Neural-network predictions for known or invented materials (not first-principles results).

ML-r2SCAN meta-GGA run on orthorhombic Sn6InTi3Zr9Sr [Ibam, No. 72] finished: C12 = 67 GPa
ML-r2SCAN meta-GGA run on AgCa3 [I4/mmm] finished: C12 = 19 GPa
ML-r2SCAN meta-GGA run on tetragonal TiNi2Al7 [P4/mbm, No. 127] finished: C12 = 64 GPa
ML-r2SCAN meta-GGA run on orthorhombic PbIrHfO6 [Cmmm, No. 65] finished: C12 = 39 GPa
ML-r2SCAN meta-GGA run on monoclinic Cu2Sr2Si [C2/m, No. 12] finished: C12 = 27 GPa
ML-r2SCAN meta-GGA run on trigonal Ti5Y5P4CN [P-3m1, No. 164] finished: C12 = 69 GPa
ML-r²SCAN+rVV10 run on monoclinic Nd4Rb9K3P8O32 [P21, No. 4] finished: C12 = 31 GPa
ML-r2SCAN meta-GGA run on tetragonal Ag17Se15 [I-42m, No. 121] finished: C12 = 48 GPa
ML-r²SCAN+rVV10 run on monoclinic RhCuS4 [P2/m, No. 10] finished: C12 = 60 GPa
ML-r²SCAN+rVV10 run on trigonal Hg7Bi4Ni [P-3m1, No. 164] finished: C12 = 41 GPa
ML-r2SCAN meta-GGA run on hexagonal CsC8 [P6222, No. 180] finished: C12 = 77 GPa
ML-r²SCAN+U run on triclinic MnRbBO3F3 [P1, No. 1] finished: C12 = 28 GPa
ML-r2SCAN meta-GGA run on hexagonal Al3RhY3Ge2 [P-62m, No. 189] finished: C12 = 55 GPa
ML-r2SCAN meta-GGA run on monoclinic LaMgP2Pt2 [Pm, No. 6] finished: C12 = 86 GPa
ML-r2SCAN meta-GGA run on Au3GaSn2 [I4/m] finished: C12 = 71 GPa
ML-r2SCAN meta-GGA run on tetragonal CuPt3 [P4/mmm, No. 123] finished: C12 = 174 GPa
ML-r2SCAN meta-GGA run on rhombohedral Ba5Mn8O3 [R-3m, No. 166] finished: C12 = 26 GPa
ML-r2SCAN meta-GGA run on monoclinic MgBa2SrF8 [P2/m, No. 10] finished: C12 = 44 GPa
ML-r2SCAN meta-GGA run on tetragonal Mg2PbF11 [I4/mcm, No. 140] finished: C12 = 38 GPa
ML-r2SCAN meta-GGA run on orthorhombic Pt18Cu12Mn5Y5 [Ama2, No. 40] finished: C12 = 125 GPa
ML-r2SCAN meta-GGA run on orthorhombic Ga3Al6Pa2Zr5 [Amm2, No. 38] finished: C12 = 79 GPa
ML-r2SCAN meta-GGA run on Ni2MoMn3 [Pmma] finished: C12 = 107 GPa
ML-r²SCAN+U run on monoclinic Zn2P2O7 [C2/m, No. 12] finished: C12 = 88 GPa
ML-r2SCAN meta-GGA run on tetragonal In4RuY5 [P4/mmm, No. 123] finished: C12 = 52 GPa
ML-r2SCAN meta-GGA run on tetragonal Ti4NiO10 [I41/a, No. 88] finished: C12 = 146 GPa
ML-r2SCAN meta-GGA run on monoclinic Al11IrLa [C2/m, No. 12] finished: C12 = 64 GPa
ML-r2SCAN meta-GGA run on cubic ZnAgCuSc [F-43m, No. 216] finished: C12 = 95 GPa
ML-r2SCAN meta-GGA run on tetragonal InAu9Ge2 [P4/mmm, No. 123] finished: C12 = 122 GPa
ML-r2SCAN meta-GGA run on tetragonal Rh2MnYC [P4/mmm, No. 123] finished: C12 = 100 GPa
ML-r2SCAN meta-GGA run on hexagonal Al9Rh2Y [P6/mmm, No. 191] finished: C12 = 85 GPa
ML-r²SCAN+rVV10 run on KRb3Ti2Po2Se4 [P-1] finished: C12 = 11 GPa
ML-r2SCAN meta-GGA run on cubic Sn4Au4AcY3 [P-43m, No. 215] finished: C12 = 53 GPa